Formula; Space group; Functional; Electron effective mass m* [m_0]
EuAg2SiS4; I222, No. 23; ML-r²SCAN+rVV10; 0.31
AlH2SBr3; P21, No. 4; ML-r²SCAN+rVV10; 0.54
CuInSnS4; P4122, No. 91; ML-r²SCAN+rVV10; 0.247
C10H20Cl2N2F2Si2; P21/c, No. 14; ML-r²SCAN+rVV10; 5.6
CdSb2O6; P42/mnm; ML-r²SCAN+U; 0.216
CaPbTe2O8; R-3m, No. 166; ML-r²SCAN; 0.63
K2SnI2Cl4; C2/m, No. 12; ML-r²SCAN+rVV10; 0.61
CoCuP2F15; P1, No. 1; ML-r²SCAN+rVV10; 24.7
C19H15FO2; P-1, No. 2; ML-r²SCAN+rVV10; 7.4
Rb2SiSe4; C2/m, No. 12; ML-r²SCAN+rVV10; 1.12
InGaNiF6; C2, No. 5; ML-r²SCAN+U; 4.6
ScSi2MoP2O13; P-1; ML-r²SCAN+U; 16.7